Surrogate-model predictions

formula  method  work of separation [J/m²]
Sr2Ge(001) [Pnma]/TlInSe2(110) [I4/mcm]  ML-r2SCAN+rVV10  1.2
CoPt(100) [P4/mmm]/Nb3Te(111) [Pm-3n]  ML-r2SCAN+rVV10  4.9
SrNbO3(010) [Pnma]/MnPd(001) [P4/mmm]  ML-r2SCAN+rVV10  3.1
Fm-3m Ir(111) on C2/m NbTe2(10-1)  ML-r2SCAN+rVV10  1.7